Properties predicted by machine learning for real and hypothetical materials (not first-principles results)

With ML-r2SCAN, we obtain for N-Ca-B glass (27 at.% Ca and 11 at.% B, balance N) (remark: a learned potential made the glass) an average coordination number Z of 8. With ML-r2SCAN, we obtain for TaZr3In4 (space group Pmn21) a ν of 0.29. Calculations on Sr2Zn2Fe2Co2Ge5 (space group Pmma) with ML-r2SCAN yield an interband contribution to ε2 at 0.5 eV of 38. Calculations on Sc8Te4Se3 (space group C2/m) with ML-r2SCAN yield a (ρλ)_max (worst transport axis) of 53 ×10⁻¹⁶ Ω m².